| Crystal | Functional | Remark | Young's modulus E [GPa] |
|---|---|---|---|
| non-crystalline Ba–N–S–H (34 at.% Ba, 29 at.% N, 8 at.% S and 29 at.% H, 1.893 g/cm3) | ML-r2SCAN+rVV10 | a learned potential made the glass | 35 |
| non-crystalline TaSrMgOx (Ta:Sr:Mg = 77:18:5) | ML-r2SCAN+rVV10 | a learned potential made the glass | 83 |
| amorphous Zn85Al12In3 oxide | ML-r2SCAN+rVV10 | a learned potential made the glass | 92 |
| a-Ca–W–Ti (69 at.% Ca, 22 at.% W and 9 at.% Ti) | ML-r2SCAN | a learned potential made the glass; the modulus is about 15% above a fully relaxed glass's | 23 |
| non-crystalline La0.49Nb0.3Zr0.16Hf0.05Ox | ML-r2SCAN+rVV10 | a learned potential made the glass | 89 |
| non-crystalline Ge–Se–S (29 at.% Ge, 49 at.% Se and 22 at.% S) | ML-r2SCAN+rVV10 | a learned potential made the glass | 14 |
| amorphous Ta66Ni20Al14 oxide | ML-r2SCAN+rVV10 | a learned potential made the glass | 98 |
| non-crystalline B-Si-O-N (cation ratio B:Si = 58:42, N/(N+O) = 0.09) | ML-r2SCAN+rVV10 | a learned potential made the glass | 44 |